compound & symmetry & theory & E_vac − EF [eV] \\
\hline
Sr12Ag3Cl8O4(001) surface & #87 & ML-GGA-PBEsol & 2.46 \\